{"compound": "Nb3Ti electrode on Al2O3, with 7 O/nm² at the interface", "method": "ML-r2SCAN", "remark": "a learned potential made the glass", "work of adhesion Wad for rigid separation [J m-2]": 2.2}
{"compound": "K2Mg3Br8", "space_group": "C2/m", "method": "ML-r²SCAN+rVV10", "effective mass (holes) [m₀]": 4}
{"compound": "NbPO5", "space_group": "P42/m, tetragonal", "method": "ML-HSE06", "electronic part of the relative permittivity (εel)": 3.6}
{"compound": "Sr2NiAl", "space_group": "R3m", "system": "neutral Sr vacancy, Sr-rich", "method": "ML-r2SCAN", "ΔEf [eV]": 1.8}
{"compound": "Ca3Tl2Ge3", "space_group": "Pnma, orthorhombic", "method": "ML-r2SCAN", "estimated bandgap energy [eV]": 0.0}
{"compound": "Rb2Ca2(SO4)3 langbeinite", "system": "O antisite on the Ca site", "method": "ML-HSE06", "remark": "further charges may be stable", "ε(+/0) − Ev [eV]": 1.5}
{"compound": "Pt2Mg", "space_group": "I4/mmm, tetragonal", "method": "ML-r2SCAN", "αV/3 at 300 K [ppm/K]": 11}
{"compound": "a-Al0.79Si0.15Y0.06O1.575", "method": "an ML model of a learned potential", "mass density ρm [g/cm³]": 3.0}
{"compound": "Nd2GeS4(1 1 0)", "space_group": "I-42d, tetragonal", "method": "ML-r2SCAN", "surface energy per unit area [J m-2]": 0.5}
{"compound": "Cs2KNbS4", "space_group": "Pc, monoclinic", "method": "ML-r2SCAN", "ε∞ (r2SCAN)": 3.6}
{"compound": "a-Si0.61La0.34Y0.05OxNy (N/(N+O) = 0.4)", "method": "ML-r2SCAN", "remark": "a learned potential made the glass", "estimated band gap including tail states [eV]": 3.2}
{"compound": "La2Co3Si", "space_group": "R-3m, rhombohedral", "method": "ML-r2SCAN", "B0 [GPa]": 91}
{"compound": "NiCu11Al8", "space_group": "R-3m", "method": "ML-r2SCAN", "bare plasma frequency ωpl [eV]": 6.2}
{"compound": "MnHfI6", "space_group": "C2/m, monoclinic", "method": "ML-r²SCAN+U+rVV10", "effective mass (holes) [m₀]": 1.5}
{"compound": "Al", "space_group": "Fm-3m", "system": "(311) surface", "method": "ML-r2SCAN", "surface energy per unit area [J m-2]": 1.1}
{"compound": "BaCa3Te4", "space_group": "P63/mmc", "method": "ML-r²SCAN+rVV10", "remark": "without LO-TO splitting", "maximum zone-center phonon frequency (no LO-TO splitting) [cm^-1]": 220}